Ti2Ni6B in Fm-3m
functional: ML-r²SCAN
average linear thermal expansion coefficient at room temperature: 10.3 ppm/K

BaCaAlTaO$_{6}$ in F$\bar{4}$3m
functional: ML-r2SCAN, quasi-harmonic to first order
r²SCAN orientation-averaged coefficient of linear thermal expansion at room temperature: 9.1 ppm/K

Zr$_{21}$Sc$_{7}$U$_{3}$N$_{33}$ in R3m
functional: ML-r2SCAN, quasi-harmonic to first order
r²SCAN orientation-averaged coefficient of linear thermal expansion at room temperature: 6.8 ppm/K

PdAsO$_{4}$ in C2/c
functional: ML-r2SCAN, quasi-harmonic to first order
r²SCAN orientation-averaged coefficient of linear thermal expansion at room temperature: 9.3 ppm/K

AgRuW4S13 in Fm-3m
functional: ML-r2SCAN, quasi-harmonic to first order
r²SCAN orientation-averaged coefficient of linear thermal expansion at room temperature: 8.7 ppm/K

WRu$_{3}$ in P$\bar{6}$m2
functional: ML-r²SCAN
average linear thermal expansion coefficient at room temperature: 6.8 ppm/K

BaSr7Zn2 in Pm-3m
functional: ML-r2SCAN, quasi-harmonic to first order
r²SCAN orientation-averaged coefficient of linear thermal expansion at room temperature: 19.5 ppm/K

Ca$_{2}$Sc$_{2}$Co$_{2}$Ge$_{11}$ in Pmma
functional: ML-r²SCAN
average linear thermal expansion coefficient at room temperature: 13.3 ppm/K

MgSc$_{2}$P$_{4}$S$_{9}$ in P2$_{1}$3
functional: ML-r2SCAN+rVV10, quasi-harmonic to first order
r²SCAN orientation-averaged coefficient of linear thermal expansion at room temperature: 14.7 ppm/K

YPd5Se in P4/mmm
functional: ML-r²SCAN
average linear thermal expansion coefficient at room temperature: 14.3 ppm/K

CdInSbTe in R3m
functional: ML-r2SCAN+rVV10, quasi-harmonic to first order
r²SCAN orientation-averaged coefficient of linear thermal expansion at room temperature: 5.0 ppm/K

Y$_{4}$Mo$_{3}$ in Cm
functional: ML-r2SCAN+rVV10, quasi-harmonic to first order
r²SCAN orientation-averaged coefficient of linear thermal expansion at room temperature: 8.0 ppm/K

ordered Zr$_{2.5}$Ti$_{0.5}$Pd$_{2}$ in P4/mmm
functional: ML-r2SCAN, quasi-harmonic to first order
r²SCAN orientation-averaged coefficient of linear thermal expansion at room temperature: 9.9 ppm/K

Co$_{3}$AlSi$_{5}$ in C2/c
functional: ML-r2SCAN, quasi-harmonic to first order
r²SCAN orientation-averaged coefficient of linear thermal expansion at room temperature: 8.5 ppm/K

Ni$_{3}$Mg in Fm$\bar{3}$m
functional: ML-r²SCAN
average linear thermal expansion coefficient at room temperature: 13.1 ppm/K

Dy2Fe4Ge3O15 in Pc
functional: ML-r2SCAN, quasi-harmonic to first order
r²SCAN orientation-averaged coefficient of linear thermal expansion at room temperature: 5.8 ppm/K

Mn$_{7}$Al$_{6}$B$_{28}$ in Pm
functional: ML-r2SCAN, quasi-harmonic to first order
r²SCAN orientation-averaged coefficient of linear thermal expansion at room temperature: 6.8 ppm/K

Fe$_{4}$RhAlSi$_{4}$ in Cm
functional: ML-r2SCAN, quasi-harmonic to first order
r²SCAN orientation-averaged coefficient of linear thermal expansion at room temperature: 9.2 ppm/K

ScTiCu$_{4}$ZnAl in P4/mmm
functional: ML-r²SCAN
average linear thermal expansion coefficient at room temperature: 13.9 ppm/K

CaZn$_{3}$S$_{4}$ in I$\bar{4}$2m
functional: ML-r²SCAN
average linear thermal expansion coefficient at room temperature: 6.8 ppm/K

SrSn$_{2}$Tl in Fm$\bar{3}$m
functional: ML-r2SCAN, quasi-harmonic to first order
r²SCAN orientation-averaged coefficient of linear thermal expansion at room temperature: 27.4 ppm/K

NaN$_{3}$ in I4/mcm
functional: ML-r2SCAN, quasi-harmonic to first order
r²SCAN orientation-averaged coefficient of linear thermal expansion at room temperature: 40.1 ppm/K

La13Cd2Ge3 in I-4m2
functional: ML-r2SCAN, quasi-harmonic to first order
r²SCAN orientation-averaged coefficient of linear thermal expansion at room temperature: 12.4 ppm/K

Cs$_{2}$Pb(OH)$_{6}$ in R$\bar{3}$
functional: ML-r2SCAN+rVV10, quasi-harmonic to first order
r²SCAN orientation-averaged coefficient of linear thermal expansion at room temperature: 26.7 ppm/K

CsHg$_{2}$Pb$_{4}$ in Cmmm
functional: ML-r2SCAN+rVV10, quasi-harmonic to first order
r²SCAN orientation-averaged coefficient of linear thermal expansion at room temperature: 26.1 ppm/K

MgZn8Ge7As16 in Cc
functional: ML-r2SCAN, quasi-harmonic to first order
r²SCAN orientation-averaged coefficient of linear thermal expansion at room temperature: 7.2 ppm/K

TbMgAl5O10 in P21/c
functional: ML-r2SCAN, quasi-harmonic to first order
r²SCAN orientation-averaged coefficient of linear thermal expansion at room temperature: 5.5 ppm/K

SnTi$_{2}$S$_{6}$ in Cm
functional: ML-r2SCAN+rVV10, quasi-harmonic to first order
r²SCAN orientation-averaged coefficient of linear thermal expansion at room temperature: 14.4 ppm/K

Fe$_{5}$Co$_{2}$ in R$\bar{3}$m
functional: ML-r2SCAN, quasi-harmonic to first order
r²SCAN orientation-averaged coefficient of linear thermal expansion at room temperature: 9.0 ppm/K

Mg$_{3}$AgZn$_{8}$ in P3m1
functional: ML-r²SCAN
average linear thermal expansion coefficient at room temperature: 20.9 ppm/K

HfPdIn$_{2}$ in P4/mmm
functional: ML-r2SCAN, quasi-harmonic to first order
r²SCAN orientation-averaged coefficient of linear thermal expansion at room temperature: 13.1 ppm/K

Ba$_{3}$RaSCl$_{3}$F$_{4}$ in P1
functional: ML-r²SCAN
average linear thermal expansion coefficient at room temperature: 20.1 ppm/K